La5CoS4 [I4/m, No. 87] by ML-r2SCAN+rVV10 => absorptive part of the interband relative permittivity at 2 eV 6.4
P-3m1 PtSe2(0001) on Pbcn V2C(010) by ML-r2SCAN+rVV10 => shortest interfacial contact distance 2.4 Å
CdCN2 [R-3m], Li on Cd's site by ML-r2SCAN with HSE06 band edges (remark: further charges may be stable) => Ec − ε(0/−) 3.4 eV
MgHf2N2Se2 [R-3m] by ML-hybrid DFT (HSE06) => predicted SOC-corrected band gap 1.9 eV
Ta10CoSi3BMo3 [P-3m1, No. 164] by ML-DFT (r2SCAN) => real part of the dielectric constant at a wavelength of 633 nm 4
Cs2SrPuO6 [Fm-3m], (211) surface by ML-DFT (r2SCAN) => predicted band gap at the surface 0.4 eV
Ca2SiF8 [Cmce] by ML-r2SCAN shifted to the HSE06 gap => refractive index in the long-wavelength limit 1.41
Fe2SiAs3 [P-4m2, No. 115] by ML-DFT (r2SCAN) => Debye temperature θD 461 K
YAlSnO5 [Pbam] by ML-DFT (r2SCAN) => ZPE 74 meV/atom
Mg2Au4ZnMo [P321, No. 150] by ML-DFT (r2SCAN) => lightness in the CIE L*a*b* color space 83
RbTlGa2F8 [R-3, No. 148] by ML-r2SCAN+rVV10 => CB1–CB2 separation 1.6 eV
VFeCo2 [P4/mmm] by ML-DFT (r2SCAN) => ωp,min 4.2 eV